Bi3AgTe5 in P3m1, (0001) face by ML-r²SCAN+rVV10 -> E_vac − E_VBM 5.25 eV
TaAlCa2O6 in P21/c, (110) face by ML-r²SCAN -> E_vac − E_VBM 5.50 eV
TmY15O24 in C2, (001) surface by ML-r²SCAN+rVV10 (remark: 4f levels left out) -> E_vac − E_VBM 5.06 eV
YZnKTe3 in Cmcm, (010) face by ML-r²SCAN+rVV10 -> E_vac − E_VBM 3.44 eV
MnNi8O9 in P-31m, (10-12) face by ML-r²SCAN+U+rVV10 -> E_vac − E_VBM 4.48 eV
Ag2Hg2GeO5 in P-4, (110) surface by ML-r²SCAN+rVV10 -> E_vac − E_VBM 5.95 eV
ordered Sn0.8Ge0.2Se in Pnma, (100) face by ML-r²SCAN+rVV10 -> E_vac − E_VBM 4.70 eV
CaIn4O6F2 in P-1, (001) surface by ML-r²SCAN+rVV10 -> E_vac − E_VBM 6.57 eV
Al3PTe3 in Pmm2, (120) face by ML-r²SCAN+rVV10 -> E_vac − E_VBM 5.40 eV
Ag2TlCsI4 in P4/mcc, (102) face by ML-r²SCAN+rVV10 -> E_vac − E_VBM 5.57 eV
Hf3ZrO8 in P1, (-121) surface by ML-r²SCAN+rVV10 -> E_vac − E_VBM 6.65 eV
PtAsP in P213, (100) face by ML-r²SCAN+rVV10 -> E_vac − E_VBM 5.40 eV
PbMg15Ge8Si8N32 in P21, (100) surface by ML-r²SCAN -> E_vac − E_VBM 4.51 eV
MgGeO3 in R-3, (0001) surface by ML-r²SCAN -> E_vac − E_VBM 5.74 eV
Sr9Ge3O2 in P-3m1, (01-12) surface by ML-r²SCAN -> E_vac − E_VBM 1.84 eV
MgGeAsP in I212121, (102) face by ML-r²SCAN -> E_vac − E_VBM 5.40 eV
SnMgCu2Te4 in I-42m, (101) face by ML-r²SCAN -> E_vac − E_VBM 5.12 eV
CsH2AsSe3 in P21/c, (001) surface by ML-r²SCAN -> E_vac − E_VBM 4.98 eV
ErNaFr2F6 in Fm-3m, (111) face by ML-r²SCAN (remark: 4f levels left out) -> E_vac − E_VBM 6.44 eV
AgRbBr2 in P-31m, (10-12) face by ML-r²SCAN -> E_vac − E_VBM 5.55 eV
HeLu2Hf2O7 in Fd-3m, (100) surface by ML-r²SCAN -> E_vac − E_VBM 5.64 eV
CdKF3 in Pnma, (121) face by ML-r²SCAN -> E_vac − E_VBM 7.43 eV
Cu3InFe2O6 in R-3, (01-15) face by ML-r²SCAN -> E_vac − E_VBM 4.87 eV
Na5Sb6O12 in P-1, (001) face by ML-r²SCAN+U+rVV10 -> E_vac − E_VBM 4.95 eV